- Al5Ga2As2P5 [Pm, no. 6]: ML-DFT-r2SCAN static dielectric constant 10
- Zr8W5Se26 [C2/m]: ML-r2SCAN+rVV10 shear modulus 22 GPa